Estimated by a model fitted to DFT

Crystal & Space group & Case & Functional & Result \\
\hline
bixbyite In2O3 & Ia-3 & Be on In's site next to Si on In's site & estimated HSE06 & binding energy (positive if they attract) (Be_In(-1) + Si_In(+1) → Be_In–Si_In(0)) 0.64 eV \\
hexagonal GaN & - & Cl$_{i}$–F$_{i}$ pair & ML-HSE06 & binding energy (positive if they attract) (Cl_i(+1) + F_i(0) → Cl_i–F_i(+1)) 1.06 eV \\
sinoite (Si$_2$N$_2$O) & - & Cd$_{Si}$–Ti$_{Si}$ pair & ML-HSE06 & binding energy (positive if they attract) (Fermi level at the valence band's top) 0.45 eV \\
diamond cubic Si & Fd-3m & H$_{i}$–Ni$_{i}$ pair & surrogate HSE06 & binding energy (positive if they attract) (H_i(+1) + Ni_i(0) → H_i–Ni_i(+1)) 0.26 eV \\
2H-MoS2 & P63/mmc & interstitial Co next to interstitial H & ML-estimated HSE06 & binding energy (positive if they attract) (Co_i(+1) + H_i(-1) → Co_i–H_i(0)) 1.03 eV \\
theta-Al2O3 & C2/m & W on Al's site next to W on Al's site & ML-predicted HSE06 & binding energy (positive if they attract) (between neutral defects) 0.7 eV \\
α-quartz SiO$_2$ & P3$_2$21 & C$_{Si}$–Sc$_{Si}$ pair & ML-HSE06 & binding energy (positive if they attract) (C_Si(0) + Sc_Si(-1) → C_Si–Sc_Si(-1)) 0.73 eV \\
ferroelectric orthorhombic HfO$_2$ & - & N$_{O}$–Fe$_{i}$ pair & surrogate HSE06 & binding energy (positive if they attract) (N_O(-1) + Fe_i(+2) → N_O–Fe_i(+1)) 1.22 eV \\
hexagonal La2O3 & P-3m1 & Ge on La's site next to Re on La's site & estimated HSE06 & binding energy (positive if they attract) (Fermi level at the conduction band's bottom) -0.29 eV \\
4H-SiC & - & vanadium on the Si site next to Be at an interstitial site & surrogate HSE06 & binding energy (positive if they attract) (vanadium_Si(0) + Be_i(+2) → vanadium_Si–Be_i(+2)) 0.85 eV \\
cubic BAs & F-43m & As$_{B}$–Ge$_{B}$ pair & ML-estimated HSE06 & binding energy (positive if they attract) (As_B(0) + Ge_B(+1) → As_B–Ge_B(+1)) 0.04 eV \\
cubic CaF$_2$ & Fm-3m & Cl$_{F}$–O$_{F}$ pair & ML-estimated HSE06 & binding energy (positive if they attract) (Cl_F(0) + O_F(-1) → Cl_F–O_F(-1)) 0.42 eV \\